Estimated by a model fitted to DFT

{"formula": "silicon (Si)", "case": "substitutional tellurium atom paired with a manganese interstitial", "xc": "ML-predicted DFT-HSE06", "binding energy Eb (positive = bound) for Te_Si^{+} + Mn_i^{0} ⇌ (Te_Si–Mn_i)^{+} [eV]": 0.92}
{"formula": "zinc-blende GaAs", "sg": "F-43m", "case": "N on As's site next to interstitial Ni", "xc": "ML-predicted DFT-HSE06", "binding energy Eb (positive = bound) for neutral defects [eV]": 0.29}
{"formula": "ordered Hf0.5Zr0.5O2", "sg": "Pc", "case": "substitutional copper impurity at the hafnium site paired with a substitutional indium impurity at the hafnium site, atomically ordered alloy", "xc": "estimated DFT-HSE06", "binding energy Eb (positive = bound) for Fermi level at the host's own trapped hole's level [eV]": 0.72}
{"formula": "zinc oxide (ZnO)", "case": "lithium interstitial paired with a lithium interstitial", "xc": "ML-estimated DFT-HSE06", "binding energy Eb (positive = bound) for Li_i^{+} + Li_i^{+} ⇌ (Li_i–Li_i)^{2+} [eV]": -0.32}
{"formula": "m-zirconia", "case": "substitutional scandium impurity at the zirconium site paired with a beryllium interstitial", "xc": "surrogate DFT-HSE06", "binding energy Eb (positive = bound) for Sc_Zr^{-} + Be_i^{0} ⇌ (Sc_Zr–Be_i)^{-} [eV]": 0.21}
{"formula": "β-silicon nitride", "case": "substitutional cadmium impurity at the silicon site paired with a substitutional titanium impurity at the silicon site", "xc": "estimated DFT-HSE06", "binding energy Eb (positive = bound) for Cd_Si^{0} + Ti_Si^{0} ⇌ (Cd_Si–Ti_Si)^{0} [eV]": 0.38}
{"formula": "gallium nitride (GaN)", "case": "beryllium interstitial paired with a hydrogen interstitial", "xc": "ML-estimated DFT-HSE06", "binding energy Eb (positive = bound) for Fermi energy at mid-gap [eV]": -0.4}
{"formula": "zinc-blende ZnS", "sg": "F-43m", "case": "substitutional niobium impurity at the zinc site paired with a sulfur vacancy defect", "xc": "estimated DFT-HSE06", "binding energy Eb (positive = bound) for neutral defects [eV]": 0.99}
{"formula": "4H-SiC", "sg": "P63mc", "case": "Si on C's site next to interstitial Cl", "xc": "estimated DFT-HSE06", "binding energy Eb (positive = bound) for Si_C^{0} + Cl_i^{+} ⇌ (Si_C–Cl_i)^{+} [eV]": 0.62}
{"formula": "rutile tin dioxide", "case": "substitutional indium impurity at the tin site paired with a substitutional tungsten impurity at the tin site", "xc": "surrogate DFT-HSE06", "binding energy Eb (positive = bound) for Fermi energy at mid-gap [eV]": 1.11}
{"formula": "CuAu-type In0.5Ga0.5As", "case": "substitutional cadmium impurity at the gallium site paired with a substitutional lanthanum impurity at the indium site, atomically ordered alloy", "xc": "ML-estimated DFT-HSE06", "binding energy Eb (positive = bound) for Fermi energy at the valence band edge [eV]": 0.05}
{"formula": "bixbyite In2O3", "sg": "Ia-3", "case": "O on In's site next to Sb on In's site", "xc": "ML-DFT-HSE06", "binding energy Eb (positive = bound) for Fermi energy at mid-gap [eV]": 0.09}
{"formula": "baddeleyite-type hafnium oxide", "case": "substitutional carbon impurity at the hafnium site paired with a substitutional tin impurity at the hafnium site", "xc": "estimated DFT-HSE06", "binding energy Eb (positive = bound) for C_Hf^{4-} + Sn_Hf^{2-} ⇌ (C_Hf–Sn_Hf)^{6-} [eV]": -0.37}
{"formula": "gallium phosphide (GaP)", "case": "gallium vacancy defect paired with a native phosphorus interstitial", "xc": "ML-predicted DFT-HSE06", "binding energy Eb (positive = bound) for v_Ga^{2-} + P_i^{+} ⇌ (v_Ga–P_i)^{-} [eV]": 2.72}
{"formula": "rutile germanium dioxide", "sg": "P4_2/mnm", "case": "substitutional indium impurity at the germanium site paired with a substitutional selenium impurity at the oxygen site", "xc": "estimated DFT-HSE06", "binding energy Eb (positive = bound) for In_Ge^{-} + Se_O^{+} ⇌ (In_Ge–Se_O)^{0} [eV]": 0.61}
{"formula": "rutile (titanium dioxide)", "case": "substitutional beryllium impurity at the titanium site paired with a substitutional fluorine impurity at the oxygen site", "xc": "ML-DFT-HSE06", "binding energy Eb (positive = bound) for Be_Ti^{0} + F_O^{+} ⇌ (Be_Ti–F_O)^{+} [eV]": 0.37}
{"formula": "alpha-alumina", "case": "substitutional nickel impurity at the aluminum site paired with an oxygen vacancy defect", "xc": "ML-predicted DFT-HSE06", "binding energy Eb (positive = bound) for neutral defects [eV]": 3.45}
{"formula": "rhombohedral perovskite lanthanum aluminate", "case": "substitutional gallium impurity at the lanthanum site paired with a substitutional hafnium impurity at the lanthanum site", "xc": "surrogate DFT-HSE06", "binding energy Eb (positive = bound) for Fermi energy at the valence band edge [eV]": 0.06}
{"formula": "diamond-cubic Ge", "sg": "Fd-3m", "case": "Bi on Ge's site next to N on Ge's site", "xc": "ML-estimated DFT-HSE06", "binding energy Eb (positive = bound) for Bi_Ge^{+} + N_Ge^{-} ⇌ (Bi_Ge–N_Ge)^{0} [eV]": 1.32}
{"formula": "indium phosphide (InP)", "case": "substitutional barium impurity at the indium site paired with a substitutional silicon impurity at the phosphorus site", "xc": "ML-DFT-HSE06", "binding energy Eb (positive = bound) for Ba_In^{0} + Si_P^{-} ⇌ (Ba_In–Si_P)^{-} [eV]": 0.27}
{"formula": "zinc selenide (ZnSe)", "case": "substitutional aluminum impurity at the zinc site paired with a substitutional boron impurity at the zinc site", "xc": "ML-estimated DFT-HSE06", "binding energy Eb (positive = bound) for Al_Zn^{+} + B_Zn^{+} ⇌ (Al_Zn–B_Zn)^{2+} [eV]": -0.23}
{"formula": "hexagonal La2O3", "sg": "P-3m1", "case": "Te on O's site next to interstitial N", "xc": "ML-predicted DFT-HSE06", "binding energy Eb (positive = bound) for Fermi energy at the conduction band edge [eV]": 0.33}
{"formula": "zinc-blende Si0.5Ge0.5", "case": "substitutional hydrogen impurity at the silicon site paired with a substitutional indium impurity at the germanium site, atomically ordered alloy", "xc": "estimated DFT-HSE06", "binding energy Eb (positive = bound) for H_Si^{2-} + In_Ge^{-} ⇌ (H_Si–In_Ge)^{3-} [eV]": 0.11}
{"formula": "hafnium silicate (HfSiO4)", "sg": "I4_1/amd", "case": "substitutional arsenic impurity at the oxygen site paired with a substitutional niobium impurity at the silicon site", "xc": "estimated DFT-HSE06", "binding energy Eb (positive = bound) for As_O^{-} + Nb_Si^{0} ⇌ (As_O–Nb_Si)^{-} [eV]": 0.79}
{"formula": "cubic ceria", "case": "oxygen vacancy defect paired with an oxygen vacancy defect", "xc": "ML-DFT-HSE06", "binding energy Eb (positive = bound) for v_O^{+} + v_O^{+} ⇌ (v_O–v_O)^{2+} [eV]": 0.19}
{"formula": "h-boron nitride", "sg": "P6_3/mmc", "case": "substitutional phosphorus impurity at the nitrogen site paired with a chromium interstitial", "xc": "ML-estimated DFT-HSE06", "binding energy Eb (positive = bound) for P_N^{0} + Cr_i^{2+} ⇌ (P_N–Cr_i)^{2+} [eV]": 1.05}
{"formula": "beta-gallium oxide", "sg": "C2/m", "case": "substitutional lanthanum impurity at the gallium site paired with a substitutional molybdenum impurity at the gallium site", "xc": "ML-DFT-HSE06", "binding energy Eb (positive = bound) for Fermi energy at mid-gap [eV]": 0.11}
{"formula": "Si2N2O", "sg": "Cmc21", "case": "Sn on Si's site next to interstitial Si", "xc": "surrogate DFT-HSE06", "binding energy Eb (positive = bound) for Sn_Si^{0} + Si_i^{+} ⇌ (Sn_Si–Si_i)^{+} [eV]": 1.05}
{"formula": "InGaZnO4", "sg": "P2/m", "case": "Li on Ga's site next to interstitial H, an ordered alloy", "xc": "estimated DFT-HSE06", "binding energy Eb (positive = bound) for Li_Ga^{-} + H_i^{+} ⇌ (Li_Ga–H_i)^{0} [eV]": 1.15}
{"formula": "alpha-quartz SiO2", "sg": "P3221", "case": "Ge on Si's site next to interstitial Li", "xc": "ML-DFT-HSE06", "binding energy Eb (positive = bound) for Fermi energy at the valence band edge [eV]": 0.02}
{"formula": "zircon-type ZrSiO4", "case": "substitutional calcium impurity at the silicon site paired with a substitutional strontium impurity at the zirconium site", "xc": "ML-DFT-HSE06", "binding energy Eb (positive = bound) for Fermi energy at mid-gap [eV]": -1.24}
{"formula": "cubic diamond (carbon)", "case": "substitutional boron atom paired with a nickel interstitial", "xc": "ML-estimated DFT-HSE06", "binding energy Eb (positive = bound) for Fermi energy at mid-gap [eV]": 1.19}